Machine-learning estimates, not calculations

formula; system; functional; migration barrier [eV]
Y2O3; interstitial N atom [-1], bixbyite; surrogate HSE06; 1.68
ZnO; Zr_Zn–V_Zn pair in charge state -2, wurtzite; estimated HSE06; 1.44